Values estimated by a neural network for known or invented materials.

MgO<sub>6</sub>SiY<sub>2</sub> (10-1) surface in P2<sub>1</sub>; ML-r2SCAN+U+rVV10; ionization energy 6.18 eV
K(110)/Nb<sub>2</sub>O<sub>5</sub>(100) interface; ML-r2SCAN+rVV10 (remark: this method failed a lab check); work of separation 1.08 J/m²